Estimates, from a fitted model

Each compound, then its ML-estimated thermal conductivity κ [W/mK]
Cr2GaCoPSe8 | 1.94
TaSe1.42Te0.58 | 5.2
SrCu(CO3)2 | 2.45
Au9C4I8O | 0.61
CsNd3Ge2O8F2 | 1.63
RbAg5Te3 | 0.193
LiY0.41Lu0.59F4 | 4.13
Sr2.97Ca0.03Pt2O7 | 2.59
LaErDyGdSi4O14 | 2.27
Fe1.5Mn1.5Sn0.91Sb0.09 | 5.2
SrBiPdS3F | 0.94
RbAg2I3 (Pnma, no. 62) | 0.163
Rb3Co4V2O8F9 | 1.65
Sr5Al2Si6 | 3.58
Ho2Te5P4S23 | 1.10
Hf2ZrSe6 | 3.94